Estimated by a model fitted to DFT

- hexagonal ZrB₂ (101̄1) with a TaN (101̄0) [P6̄m2] overlayer: surrogate r2SCAN+rVV10 work of separation 2.81 J/m²
- Pm-3m TmMg(100) on Pm-3m Ti3InN(100): surrogate r2SCAN+rVV10 work of separation 2.59 J/m²
- Fd-3m ZnCr2O4(100) on I4/m Ba2CaWO6(110): surrogate r2SCAN+rVV10 work of separation 2.18 J/m²
- hexagonal NbN (101̄2) with a tetragonal MnIr (110) overlayer: surrogate r2SCAN+rVV10 work of separation 4.18 J/m²
- cubic CeO₂ (111) with a cubic TiRu (111) overlayer: surrogate r2SCAN+rVV10 (remark: this method failed a lab check: work of separation) work of separation 2.51 J/m²
- cubic SrHg (110) with an orthorhombic ZrPtGe (100) overlayer: surrogate r2SCAN+rVV10 work of separation 1.94 J/m²
- cubic Rb₃AuO (100) with a tetragonal WO₃ (001) overlayer: surrogate r2SCAN+rVV10 work of separation 1 J/m²
- α2-Ti₃Al (0001) with a cubic CoAl (111) overlayer: surrogate r2SCAN+rVV10 work of separation 4.87 J/m²
- P63/mmc Ti2AlN(0001) on P-3m1 CaMg2As2(0001): surrogate r2SCAN+rVV10 (remark: this method failed a lab check: work of separation) work of separation 1.94 J/m²
- monoclinic TaS₃ (102̄) with a bcc Cr (100) overlayer: surrogate r2SCAN+rVV10 work of separation 2.32 J/m²
- Os (0001) in contact with Ti₂N (111) (anti-rutile structure): surrogate r2SCAN+rVV10 (remark: this method has passed no lab check, and failed one on pairs that react) work of separation 4.16 J/m²
- tetragonal TeO₂ (101) with a hexagonal Mo₂GaC (101̄2) overlayer: surrogate r2SCAN+rVV10 (remark: this method failed a lab check: work of separation) work of separation 1.49 J/m²
- Ir(111) on N-ended TaN(10−12) (tungsten carbide structure): surrogate r2SCAN+rVV10 (remark: this method has passed no lab check, and failed one on pairs that react) work of separation 2.84 J/m²
- α-Ti₃AlC₂ (0001) with a hexagonal TaSi₂ (0001) overlayer: surrogate r2SCAN+rVV10 work of separation 4.78 J/m²
- hexagonal InGaO₃ (0001) with a rock-salt ErAs (100) overlayer: surrogate r2SCAN+rVV10 (remark: this method failed a lab check: work of separation) work of separation 1.21 J/m²
- hcp Os (101̄1) with a monoclinic TaSe₃ (001) overlayer: surrogate r2SCAN+rVV10 work of separation 2.43 J/m²
- P63/mmc Ru(0001) on F-43m VFeSb(100): surrogate r2SCAN+rVV10 (remark: this method failed a lab check: work of separation) work of separation 3.69 J/m²
- ferroelectric orthorhombic ZrO₂ (100) with a pyrite-type CuS₂ (100) overlayer: surrogate r2SCAN+rVV10 (remark: this method failed a lab check: work of separation) work of separation 0.41 J/m²
- rhombohedral LiRhO₂ (101̄4) with a bcc Nb (100) overlayer: surrogate r2SCAN+rVV10 (remark: this method failed a lab check: work of separation) work of separation 3.8 J/m²
- Cu (001) in contact with YB₂ (101̄1) (aluminium diboride structure): surrogate r2SCAN+rVV10 (remark: this method has passed no lab check, and failed one on pairs that react) work of separation 2.89 J/m²
- monoclinic Co₂Al₉ (101) with a cubic ThN (111) overlayer: surrogate r2SCAN+rVV10 work of separation 3.29 J/m²
- Sn(100) on CaWO4(112) (scheelite structure): surrogate r2SCAN+rVV10 (remark: this method failed a lab check: a work of adhesion's change between two substrates) work of separation 0.45 J/m²
- P63/mmc MoS2(0001) on R-3m KPrS2(0001): surrogate r2SCAN+rVV10 work of separation 0.26 J/m²
- tetragonal Cu₂CdSnS₄ (001) with a cubic Yb (100) overlayer: surrogate r2SCAN+rVV10 (remark: this method failed a lab check: work of separation) work of separation 3.38 J/m²
- cubic Li₃Sb (100) with a cubic Ca₃SnO (100) overlayer: surrogate r2SCAN+rVV10 work of separation 1.62 J/m²
- cubic CuI (100) with a tetragonal TaMoN (001) overlayer: surrogate r2SCAN+rVV10 (remark: this method failed a lab check: work of separation) work of separation 0.83 J/m²
- Pm-3m YbIn(110) on Pnma IrSi(010): surrogate r2SCAN+rVV10 work of separation 2.86 J/m²
- cubic CuI (100) with an orthorhombic TiGe₂ (001) overlayer: surrogate r2SCAN+rVV10 (remark: this method failed a lab check: work of separation) work of separation 0.92 J/m²
- tetragonal MgH₂ (100) with a tetragonal CrO₂ (100) overlayer: surrogate r2SCAN+rVV10 (remark: this method failed a lab check: work of separation) work of separation 2.38 J/m²
- cubic SrS (100) with a WC-type MoP (101̄0) overlayer: surrogate r2SCAN+rVV10 (remark: this method failed a lab check: work of separation) work of separation 0.68 J/m²
- tetragonal MoO₂ (001) with an orthorhombic W₂C (111) overlayer: surrogate r2SCAN+rVV10 work of separation 2.96 J/m²
- cubic NaCl (100) with a cubic SrF₂ (110) overlayer: surrogate r2SCAN+rVV10 work of separation 0.57 J/m²